Estimated by a model fitted to DFT

{"formula": "Zn(0001) in contact with TiB(101)", "xc": "ML-predicted r2SCAN+rVV10", "remark": "this method has passed no lab check, and failed one on pairs that react", "work of separation [J/m²]": 2.41}
{"formula": "P21/c MoO2(10-1) on F-43m ZnS(110)", "xc": "ML-predicted r2SCAN+rVV10", "remark": "this method failed a lab check: work of separation", "work of separation [J/m²]": 0.33}
{"formula": "Ta(110) in contact with NaF(001)", "xc": "ML-predicted r2SCAN+rVV10", "remark": "this method failed a lab check: a work of adhesion's change between two substrates", "work of separation [J/m²]": 0.46}
{"formula": "bcc Li(100) on an orthorhombic HfSi₂(010) substrate", "xc": "ML-predicted r2SCAN+rVV10", "work of separation [J/m²]": 2.44}
{"formula": "fcc Pd(111) on a tetragonal Ta₂Si(101) substrate", "xc": "ML-predicted r2SCAN+rVV10", "work of separation [J/m²]": 4.81}
{"formula": "NiAl(110) on ZnO(11−20) (wurtzite structure)", "xc": "ML-predicted r2SCAN+rVV10", "remark": "this method failed a lab check: a work of adhesion's change between two substrates", "work of separation [J/m²]": 1.52}
{"formula": "TiO₂(100) [P4₂/mnm] on a tetragonal NdOBr(001) substrate", "xc": "ML-predicted r2SCAN+rVV10", "work of separation [J/m²]": 0.24}
{"formula": "cubic Ir₃Ge₇(100) on an orthorhombic RuAs₂(101) substrate", "xc": "ML-predicted r2SCAN+rVV10", "remark": "this method failed a lab check: work of separation", "work of separation [J/m²]": 2.31}
{"formula": "Os(0001) in contact with Mo₂B(101)", "xc": "ML-predicted r2SCAN+rVV10", "remark": "this method has passed no lab check, and failed one on pairs that react", "work of separation [J/m²]": 5.39}
{"formula": "hexagonal MoSe₂(0001) on a hexagonal SrAgP(0001) substrate", "xc": "ML-predicted r2SCAN+rVV10", "work of separation [J/m²]": 0.71}
{"formula": "hexagonal NbAu₂(112̄0) on a hexagonal NbN(101̄0) substrate", "xc": "ML-predicted r2SCAN+rVV10", "work of separation [J/m²]": 2.56}
{"formula": "hexagonal perovskite Ba₅Ta₄O₁₅(0001) on an antifluorite Na₂O(111) substrate", "xc": "ML-predicted r2SCAN+rVV10", "work of separation [J/m²]": 0.84}